Estimates for ideal, clean interfaces

[ML-r²SCAN+rVV10] tetragonal VNi3(001)/tetragonal Zr3GeO8(001) (remark: this method failed a lab check: work of separation): work per unit area to separate the interface into two free surfaces = 3.17 J m-2
[ML-r²SCAN+rVV10] CsCl-type ThTe(110)/bcc W(110): work per unit area to separate the interface into two free surfaces = 2.96 J m-2